Crystal; Space group; Theory; Remark; Result
β-TeO₃ (11-20) with a cubic Ir (111) overlayer, coincidence cell 2; -; ML-r2SCAN+rVV10 with HSE06 band edges; this method failed a lab check; electron barrier 0.1 eV
CaB₃F₁₂; Pbam; ML-r2SCAN; -; energy of formation -3.1 eV/atom